Surrogate-model predictions

[ML-estimated HSE06] 4H-SiC in P6_3mc, hexagonal, H interstitial next to the vanadium interstitial: association energy for H_i^1- + vanadium_i^0 → (H_i-vanadium_i)^1- (> 0 is attractive) = 0.96 eV
[ML-estimated HSE06] monoclinic HfO2 in P2_1/c, monoclinic, N_O-N_O (remark: shallow levels aren't counted): (6+/4+) charge transition level above the VBM = 0.49 eV
[surrogate r2SCAN] θ-Al2O3, Sn diffusing interstitially, 2+ charge state: migration barrier = 1.21 eV
[ML-estimated HSE06] HfZrO4 in Pc, monoclinic, Ga_Hf-La_Hf, an ordered alloy (remark: shallow levels aren't counted): (0/2-) charge transition level above the VBM = 1.28 eV
[ML-predicted HSE06] SiO2 in P3221, P migration by the vacancy mechanism, α-quartz, on O's site, paired with a vacancy of O, charge +1: migration barrier = 4.07 eV
[ML-HSE06] wurtzite GaN in P6_3mc, hexagonal, Nb_Ga-Sn_Ga: association energy for neutral pair from neutral constituents (> 0 is attractive) = 0.11 eV